# Approximate values from a learned model for possibly hypothetical materials (not calculations)

| Formula | Space group | System | Theory | Remark | Result |
|---|---|---|---|---|---|
| film of SiO2(100) (P41212) on trigonal Nd2O2Se(01-11) | - | - | ML-r²SCAN+rVV10 | this method failed a lab check | work of separation per unit area 2.12 J/m2 |
| Lu2O6Se | No. 15 | H at an interstitial site (H_i) | an ML model of the study of a defect (r²SCAN, against HSE06's band edges) | further charges may be stable | mid-gap defect formation energy in the most favourable chemical-potential limit 0.91 eV |